Surrogate-model predictions

{"compound": "anatase titania", "space_group": "I4₁/amd", "system": "pair made of a substitutional nickel impurity at the titanium site and a substitutional beryllium impurity at the titanium site", "method": "ML-HSE06", "remark": "shallow levels aren't counted", "(-4/-3) defect level above the top of the valence band [eV]": 1.86}
{"compound": "calcium fluoride (CaF₂)", "space_group": "Fm-3m", "system": "pair made of an interstitial lithium atom and a substitutional arsenic impurity at the calcium site", "method": "ML-predicted HSE06", "remark": "shallow levels aren't counted", "(-2/0) defect level above the top of the valence band [eV]": 7.29}
{"compound": "bixbyite indium(III) oxide", "system": "pair made of an interstitial nitrogen atom and an interstitial hydrogen atom", "method": "ML-estimated HSE06", "remark": "shallow levels aren't counted", "(+2/+3) defect level above the top of the valence band [eV]": 0.81}
{"compound": "HZO (HfZrO₄)", "space_group": "Pc", "system": "pair made of an interstitial cobalt atom and a substitutional fluorine impurity at the oxygen site, an ordered alloy", "method": "estimated HSE06", "remark": "shallow levels aren't counted", "(-2/0) defect level above the top of the valence band [eV]": 5.13}
{"compound": "alpha-quartz silicon dioxide", "system": "pair made of a substitutional tin impurity at the silicon site and a substitutional calcium impurity at the silicon site", "method": "estimated HSE06", "remark": "shallow levels aren't counted", "(-2/-1) defect level above the top of the valence band [eV]": 3.35}
{"compound": "monoclinic hafnia", "space_group": "P2₁/c", "system": "pair made of an interstitial chromium atom and a substitutional phosphorus impurity at the hafnium site", "method": "surrogate HSE06", "remark": "shallow levels aren't counted", "(+2/+3) defect level above the top of the valence band [eV]": 2.73}
{"compound": "theta-aluminum oxide", "system": "pair made of an interstitial fluorine atom and a substitutional tin impurity at the aluminum site", "method": "surrogate HSE06", "remark": "shallow levels aren't counted", "(0/+1) defect level above the top of the valence band [eV]": 0.71}
{"compound": "zinc blende aluminum arsenide", "system": "pair made of a substitutional selenium impurity at the arsenic site and a substitutional germanium impurity at the aluminum site", "method": "surrogate HSE06", "remark": "shallow levels aren't counted", "(0/+2) defect level above the top of the valence band [eV]": 1.66}